Estimated by a model fitted to DFT

## TaNi3(001) on top of Mg(10-10)
surrogate r2SCAN+rVV10 results
work of separation: 3.05 J/m²

## Fm-3m Th(111) on Pbcn Mo2C(101)
surrogate r2SCAN+rVV10 results
work of separation: 3.91 J/m²

## RuSe2(100) on top of ZrOS(100)
surrogate r2SCAN+rVV10 results
work of separation: 1.69 J/m²

## Li3PO4(110)–Zr(0001) interface
surrogate r2SCAN+rVV10 results
remark: this method failed a lab check: a work of adhesion's change between two substrates
work of separation: 0.92 J/m²

## Ca4Bi2O(001) on top of MgTe(10-10)
surrogate r2SCAN+rVV10 results
work of separation: 0.54 J/m²

## Pm-3m LaPb3(100) on F-43m AlP(100)
surrogate r2SCAN+rVV10 results
remark: this method failed a lab check: work of separation
work of separation: 1.48 J/m²

## P6/mmm YGa2(0001) on Cmcm YGe(001)
surrogate r2SCAN+rVV10 results
work of separation: 1.78 J/m²

## P4/mbm Nb3Si2(100) on Cmcm Zr3AlN(021)
surrogate r2SCAN+rVV10 results
work of separation: 3.7 J/m²

## B(01-12) on top of Ba2ZnSb2(010)
surrogate r2SCAN+rVV10 results
work of separation: 1.39 J/m²

## NbO(110) on top of tetragonal BaTiO3(100)
surrogate r2SCAN+rVV10 results
remark: this method failed a lab check: work of separation
work of separation: 1.81 J/m²

## LaPt2(110) on top of Ti2GaN(0001)
surrogate r2SCAN+rVV10 results
work of separation: 4.05 J/m²

## AuZn(100) on top of LiI(100)
surrogate r2SCAN+rVV10 results
remark: this method failed a lab check: work of separation
work of separation: 0.45 J/m²

## LaPb3(110) on top of Ta3B2(100)
surrogate r2SCAN+rVV10 results
work of separation: 2.31 J/m²

## TiAl3(001) on top of TiB(001)
surrogate r2SCAN+rVV10 results
work of separation: 3.89 J/m²

## P4/nmm HfSiS(001) on Fm-3m Ag(100)
surrogate r2SCAN+rVV10 results
work of separation: 0.87 J/m²

## Pm-3m Ti3AlN(110) on I41/amd Sn(100)
surrogate r2SCAN+rVV10 results
work of separation: 3.15 J/m²

## P63/mmc Pm(0001) on Pm-3n Nb3Te(111)
surrogate r2SCAN+rVV10 results
work of separation: 2.88 J/m²

## Fm-3m Rh(100) on Ibam Na3AgO2(001)
surrogate r2SCAN+rVV10 results
remark: this method failed a lab check: work of separation
work of separation: 1.13 J/m²

## YGe(010) on top of BaMg2Sb2(0001)
surrogate r2SCAN+rVV10 results
remark: this method failed a lab check: work of separation
work of separation: 1.31 J/m²

## BaWO4(001)–AgMg(110) interface
surrogate r2SCAN+rVV10 results
remark: this method failed a lab check: a work of adhesion's change between two substrates
work of separation: 0.68 J/m²

## ScGe(001) on top of V3Sn(110)
surrogate r2SCAN+rVV10 results
work of separation: 3.42 J/m²

## YCu5(10-10) on top of ThO2(111)
surrogate r2SCAN+rVV10 results
remark: this method failed a lab check: work of separation
work of separation: 1.16 J/m²

## Nb5Ge3(110) on top of FeNi3(111)
surrogate r2SCAN+rVV10 results
work of separation: 4 J/m²

## Ce(111) on CaO(110) (rock salt structure)
surrogate r2SCAN+rVV10 results
remark: this method failed a lab check: a work of adhesion's change between two substrates
work of separation: 1.8 J/m²